# Estimates from a network trained on simulations for possibly hypothetical materials

We ran ML-r2SCAN+rVV10 with HSE06 band edges on Cmc21 SrBi2Ta2O9(100) on I-42d CuBSe2(101) and found that its valence offset (film less substrate) is -2.79 eV.
We ran ML-r2SCAN meta-GGA on glassy Si–Sr–O–N (34.2 at.% Si, 2.2 at.% Sr, 49.6 at.% O and 14 at.% N) (remark: a learned potential made the glass) and found that its static dielectric constant is 5.44.
When Li31ZnO(PbN2)15(OH) (Cm) is calculated with ML-r2SCAN+rVV10, the formation energy is -0.31 eV/atom.
We ran ML-r2SCAN and r2SCAN+rVV10 on K2AgAs (Cmcm) and found that its electronic permittivity is 6.28.
When a ZrNi2Ga/silicon(100) Schottky junction, with O segregation is calculated with ML-r2SCAN meta-GGA, the interface energy is -0.70 J/m².
When InZrN2 (R-3m) is calculated with ML-r2SCAN meta-GGA, the mean linear thermal expansion at 300 K is 11.2 ppm/K.
We ran ML-HSE06 on a learned potential's paths on V(U) migration in Na4US5 (I4/m) (ion charge: 2, path: the easiest) and found that its migration barrier is 1.78 eV.
We ran ML-r2SCAN meta-GGA on RhAuSn3(10-11) surface (R3m) and found that its work function is 4.41 eV.
We ran an ML model of the study of adsorption in HSE06 (starting from r2SCAN's structures) on the (210) surface of ZrIrSi (Pnma) and found that its adsorption energy of Cl by HSE06 is -1.86 eV.
When the (10-12) surface of TlY4S3 (P63/mmc) is calculated with ML-r2SCAN meta-GGA, the surface energy is 0.98 J/m2.
When glassy Ga–Ti–O (28.6 at.% Ga, 9.5 at.% Ti and 61.9 at.% O) is calculated with ML-r2SCAN+rVV10 (remark: a learned potential made the glass), the Young's modulus is 112 GPa.
We ran ML-RPBE on the (100) surface of Nd4TeSe5 (I-4) and found that its adsorption energy of C by RPBE is 4.47 eV.
When La0.5Y0.5Al0.75In0.25O3/SrSnO3 on Sr0.5Pb0.5SnO3(001) is calculated with an ML model of a dielectric-dependent hybrid with spin–orbit coupling (remark: this method failed a lab check), the electron barrier from the first layer into the second is -2.74 eV.
When glassy SiTeSe (atomic ratio Si:Te:Se = 6:17:77) is calculated with ML-r2SCAN+rVV10 (remark: a learned potential made the glass), the formation energy is 0.02 eV/atom.
When RbHZrOF4 (Pna21) is calculated with ML-r2SCAN meta-GGA, the hole mass is 23.0 m_e.
When Y dissolved in Co (hcp) at 550 K is calculated with ML-r2SCAN meta-GGA, the free energy of segregation to grain boundaries is -1.38 eV.
We ran ML-r2SCAN+rVV10 with HSE06 band edges on Sn(100) on Ta3N5(110) (pseudobrookite structure) and found that its electron barrier is 0.25 eV.
When Mg8Te2S13 (R3) is calculated with ML-HSE06 hybrid DFT, the estimated band gap is 1.90 eV.
We ran ML-r2SCAN meta-GGA on Zr3MnC (P4/nmm) and found that its estimated band gap is 0.00 eV.
We ran ML-r2SCAN meta-GGA on BaSr2Ni3C3 (P3) and found that its bulk modulus is 72 GPa.
When ZrV4O12 (P21/c) (for T = 300 K) is calculated with ML-r2SCAN meta-GGA, the isotopically pure lattice thermal conductivity is 1.54 W/(m K).
We ran ML-r2SCAN+rVV10 with HSE06 band edges on a cubic lithium sulfide (110)/cubic calcium sulfide (100) stack, lattice match 2 and found that its valence offset (film less substrate) is -0.11 eV.
When KV4SiTe10 (Fm-3m) is calculated with ML-HSE06 hybrid DFT, the estimated band gap is 0.00 eV.
We ran ML-r2SCAN+rVV10 with HSE06 band edges on R-3c GaF3(10-14) on P-4m2 AlInP2(100) [zincblende (110)] and found that its valence offset (film less substrate) is -5.76 eV.